Estimated by a model fitted to DFT

At the ML-predicted HSE06 level, the interstitial Ge atom in charge state +4 in SnO2 (P42/mnm) (rutile) shows a rate-limiting migration barrier of 0.43 eV. At the surrogate HSE06 level, Ge migration by the interstitial mechanism in LaAlO3 (R-3c) (rhombohedral, charge +4) shows a migration enthalpy of 1.87 eV. At the ML-predicted r2SCAN level, Cr(i) with charge +1 in GeO2 (α-quartz) shows a migration energy of 0.32 eV. According to estimated HSE06, Nb at a site normally held by Hf paired with one Zr atom in place of a host Hf atom at nearest-neighbour distance in HfO2 (Pca21) (remark: shallow levels aren't counted) has a thermodynamic charge transition level (-2/-3) from the valence band of 5.66 eV. According to surrogate r2SCAN, interstitially diffusing Ti in charge state +4 in SiC (P63mc) (4H) has a long-range migration barrier of 2.33 eV. According to ML-estimated HSE06, the first-neighbour pair formed by S at a site normally held by Si and one P atom in place of a host Si atom in zinc-blende SiGe (F-43m) (an ordered alloy) has a neutral complex dissociation energy of 0.35 eV. According to estimated HSE06, a nearest-neighbor pair of Se at a C site and Na in place of one C atom in cubic diamond (C) (remark: shallow levels aren't counted) has a +1/0 ionization level above the VBM of 2.24 eV. At the surrogate HSE06 level, Al on Ga's site next to N on O's site in β-Ga2O3 (C2/m) shows a neutral binding energy of -0.21 eV. At the ML-estimated HSE06 level, the Sc_Si-Na_i pair in low quartz (SiO2) (remark: shallow levels aren't counted) shows an energy of the +1/0 transition below the conduction band bottom of 7.11 eV. According to ML-predicted HSE06, the K_Ga-K_Ga pair in cubic GaAs has a binding energy of the pair in charge state -2 of 0.51 eV. According to ML-estimated HSE06, a complex of the H interstitial and substitutional Sn on the La site at nearest-neighbour separation in hexagonal La2O3 (remark: shallow levels aren't counted) has a transition level above valence band (-2/-4) of 4.94 eV. According to surrogate HSE06, a Sc atom occupying an Al site beside Al in place of one N atom in wurtzite AlN (P63mc) (remark: shallow levels aren't counted) has a transition level above valence band (-1/-2) of 4.75 eV. At the ML-predicted HSE06 level, F on O's site next to O on N's site in sinoite (Si2N2O) shows a binding energy (positive if they attract) (F_O(+1) + O_N(+1) → F_O–O_N(+2)) of -0.67 eV. According to ML-HSE06, substitutional Si on the Hf sublattice beside Ca replacing a Zr atom in Hf0.5Zr0.5O2 in hafnia's polar orthorhombic form, with Hf and Zr in alternate (001) planes has a complex binding energy, Ca_Zr(-2) + Si_Hf(0) → Ca_Zr–Si_Hf(-2) of 0.58 eV. At the ML-estimated HSE06 level, the Fe_Y-V_Y pair [-4] in YOF (R-3m) (rhombohedral) shows a migration barrier of 2.78 eV. According to estimated HSE06, Li on the In sublattice as a nearest neighbour of one Mg atom in place of a host In atom in zinc-blende InP (F-43m) has a binding energy (positive if they attract) (Fermi level at mid-gap) of -0.45 eV.